Compound	Space group	Method	Formation energy [eV/atom]
Sr3TeO6	R-3	ML-DFT-r2SCAN	-2.54
monoclinic Cs2Mg3Te2H4O12	Cc, No. 9	ML-r2SCAN+rVV10	-1.81
orthorhombic LiYCd11In6Te22	Pmma, No. 51	ML-r2SCAN+rVV10	-0.56
La2AgSi3	Fmmm	ML-DFT-r2SCAN	-0.74
triclinic SrLaSiP2O4F11	P1, No. 1	ML-DFT-r2SCAN	-3.36
monoclinic MoAs2W2C15O15	P2_1, No. 4	ML-DFT-r2SCAN	-0.73
trigonal FrSr3FeTcO10	P312, No. 149	ML-DFT-r2SCAN	-2.09
orthorhombic KLiP2O6	Pnma, No. 62	ML-DFT-r2SCAN	-2.46
monoclinic YPd4Sn3	Pm, No. 6	ML-DFT-r2SCAN	-0.70
orthorhombic La2MnV4Se4S6	Pmm2, No. 25	ML-rVV10	-1.37
CuP4As4I	Cmce	ML-r2SCAN+rVV10	-0.03
orthorhombic KH2I	Cmcm, No. 63	ML-r2SCAN+rVV10	-0.79
AgSbO2	Cmcm	ML-DFT-r2SCAN	-0.92
HgBe3I4Br4	Cc	ML-DFT-r2SCAN	-0.81
Rb7TlGe7SiS12	P1	ML-r2SCAN+rVV10	-0.83
monoclinic Li2ScSe3	C2/m, No. 12	ML-DFT-r2SCAN	-1.50